Machine-learning estimates, not calculations

ML-predicted HSE06 hybrid DFT run on rutile GeO2 [P42/mnm], Ca on Ge's site next to Mo on Ge's site finished: binding energy (positive if they attract) (Fermi level at mid-gap) = 2.06 eV
ML-estimated HSE06 hybrid DFT run on alpha-quartz silica [No. 154], pair made of a missing oxygen atom and potassium at an interstitial site (v_O–Kᵢ) finished: binding energy (positive if they attract) (Fermi level at mid-gap) = 0.15 eV
ML-predicted HSE06 hybrid DFT run on ceria (CeO₂), pair made of a substitutional phosphorus impurity at the oxygen site and a substitutional titanium impurity at the cerium site (P_O–Ti_Ce) finished: binding energy (positive if they attract) (P_O(+1) + Ti_Ce(0) → P_O–Ti_Ce(+1)) = 1.56 eV
ML-predicted HSE06 hybrid DFT run on cuprite (cuprous oxide), pair made of a substitutional zinc impurity at the copper site and a missing oxygen atom (Zn_Cu–v_O) finished: binding energy (positive if they attract) (between neutral defects) = 0.3 eV
ML-estimated r2SCAN meta-GGA run on θ-alumina, Fᵢ diffusion, q=+1 finished: migration barrier = 1.35 eV
surrogate HSE06 hybrid DFT run on rhombohedral perovskite lanthanum aluminate, pair made of a substitutional tin impurity at the aluminum site and nitrogen at an interstitial site (Sn_Al–Nᵢ) finished: binding energy (positive if they attract) (Sn_Al(+1) + N_i(+1) → Sn_Al–N_i(+2)) = -0.1 eV
estimated r2SCAN meta-GGA run on 4H-silicon carbide, Caᵢ diffusion, q=+2 finished: migration barrier = 2.31 eV
ML-predicted HSE06 hybrid DFT run on HfSiO4 [I41/amd], La on Hf's site next to a vacancy of Si finished: binding energy (positive if they attract) (La_Hf(0) + v_Si(0) → La_Hf–v_Si(0)) = 1.48 eV
estimated HSE06 hybrid DFT run on zinc-blende gallium arsenide [No. 216], pair made of carbon at an interstitial site and hydrogen at an interstitial site (Cᵢ–Hᵢ) (remark: shallow levels aren't counted) finished: transition level below conduction band (+1/0) = 0.75 eV
estimated HSE06 hybrid DFT run on β-gallium oxide, pair made of a substitutional aluminum impurity at the gallium site and a substitutional nitrogen impurity at the oxygen site (Al_Ga–N_O) (remark: shallow levels aren't counted) finished: transition level above valence band (+1/0) = 1.67 eV
ML-predicted HSE06 hybrid DFT run on CaF2 [Fm-3m], Se on F's site next to Zn on Ca's site (remark: shallow levels aren't counted) finished: transition level above valence band (+3/+2) = 1.81 eV
ML-r2SCAN meta-GGA run on ordered crystalline IGZO, Hᵢ diffusion, q=-1 finished: migration barrier = 1.01 eV
surrogate HSE06 hybrid DFT run on alpha-tin monoxide, pair made of a substitutional arsenic impurity at the tin site and a substitutional magnesium impurity at the tin site (As_Sn–Mg_Sn) finished: binding energy (positive if they attract) (Fermi level at the conduction band's bottom) = 0.36 eV
surrogate HSE06 hybrid DFT run on ordered Hf₀.₅Zr₀.₅O₂ [No. 7], pair made of a substitutional beryllium impurity at the zirconium site and an oxygen interstitial (Be_Zr–Oᵢ), chemically ordered alloy finished: binding energy (positive if they attract) (Fermi level at mid-gap) = 0.1 eV
ML-estimated HSE06 hybrid DFT run on cubic diamond (carbon), pair made of a phosphorus substitutional and cobalt at an interstitial site (P_C–Coᵢ) finished: binding energy (positive if they attract) (P_C(+1) + Co_i(0) → P_C–Co_i(+1)) = 0.05 eV
ML-estimated r2SCAN meta-GGA run on ZnO [P63mc], Ru migration by the interstitial mechanism, wurtzite, charge +3 finished: migration barrier = 1.22 eV
ML-predicted HSE06 hybrid DFT run on diamond cubic Si [Fd-3m], Ag on Si's site next to Te on Si's site finished: binding energy (positive if they attract) (Ag_Si(-1) + Te_Si(+1) → Ag_Si–Te_Si(0)) = 2.06 eV
ML-HSE06 hybrid DFT run on sphalerite-type cadmium telluride, pair made of a substitutional niobium impurity at the cadmium site and a substitutional zinc impurity at the cadmium site (Nb_Cd–Zn_Cd) finished: binding energy (positive if they attract) (Nb_Cd(0) + Zn_Cd(0) → Nb_Cd–Zn_Cd(0)) = 0.01 eV
surrogate HSE06 hybrid DFT run on wurtzite gallium nitride [No. 186], pair made of a substitutional scandium impurity at the gallium site and a substitutional titanium impurity at the gallium site (Sc_Ga–Ti_Ga) finished: binding energy (positive if they attract) (Sc_Ga(0) + Ti_Ga(+1) → Sc_Ga–Ti_Ga(+1)) = 0.13 eV
ML-predicted HSE06 hybrid DFT run on hexagonal lanthanum oxide, pair made of a substitutional carbon impurity at the lanthanum site and a substitutional silicon impurity at the oxygen site (C_La–Si_O) (remark: shallow levels aren't counted) finished: transition level above valence band (+5/+3) = 2.54 eV
ML-HSE06 hybrid DFT run on 2H-MoS2 [P63/mmc], Al on Mo's site next to interstitial Mn (remark: shallow levels aren't counted) finished: transition level below conduction band (0/-1) = 0.79 eV
ML-predicted HSE06 hybrid DFT run on wurtzite aluminum nitride, pair made of a missing aluminum atom and lithium at an interstitial site (v_Al–Liᵢ) finished: binding energy (positive if they attract) (v_Al(-2) + Li_i(+1) → v_Al–Li_i(-1)) = 3.2 eV
ML-predicted r2SCAN meta-GGA run on zinc-blende gallium phosphide, Sᵢ diffusion, q=+2 finished: migration barrier = 1.4 eV
ML-predicted HSE06 hybrid DFT run on Ge [Fd-3m], W migration by the interstitial mechanism, diamond-cubic, charge +2 finished: migration barrier = 1.22 eV
surrogate HSE06 hybrid DFT run on monoclinic hafnium oxide [No. 14], pair made of a substitutional magnesium impurity at the hafnium site and a substitutional tellurium impurity at the oxygen site (Mg_Hf–Te_O) finished: binding energy (positive if they attract) (Mg_Hf(-2) + Te_O(+2) → Mg_Hf–Te_O(0)) = 2.59 eV
estimated r2SCAN meta-GGA run on zinc-blende ZnSe, Gaᵢ diffusion, q=+1 finished: migration barrier = 0.92 eV
ML-HSE06 hybrid DFT run on cassiterite (tin dioxide), pair made of a substitutional carbon impurity at the tin site and lithium at an interstitial site (C_Sn–Liᵢ) finished: binding energy (positive if they attract) (between neutral defects) = 0.88 eV
ML-estimated HSE06 hybrid DFT run on zinc-blende ZnS [F-43m], Al on Zn's site next to Ca on Zn's site finished: binding energy (positive if they attract) (Al_Zn(+1) + Ca_Zn(0) → Al_Zn–Ca_Zn(+1)) = 0.09 eV
ML-predicted HSE06 hybrid DFT run on zinc-blende indium phosphide [No. 216], pair made of a substitutional arsenic impurity at the phosphorus site and a missing indium atom (As_P–v_In) (remark: shallow levels aren't counted) finished: transition level above valence band (-2/-3) = 1.14 eV
surrogate HSE06 hybrid DFT run on zircon-type ZrSiO₄, pair made of a substitutional tin impurity at the silicon site and a substitutional yttrium impurity at the silicon site (Sn_Si–Y_Si) finished: binding energy (positive if they attract) (Sn_Si(0) + Y_Si(-1) → Sn_Si–Y_Si(-1)) = -0.02 eV
surrogate HSE06 hybrid DFT run on bixbyite indium oxide, pair made of a substitutional chlorine impurity at the oxygen site and an oxygen interstitial (Cl_O–Oᵢ) finished: binding energy (positive if they attract) (Cl_O(+1) + O_i(-2) → Cl_O–O_i(-1)) = 1.32 eV
ML-estimated r2SCAN meta-GGA run on BeO [P63mc], Br migration by the interstitial mechanism, wurtzite, charge +1 finished: migration barrier = 1.67 eV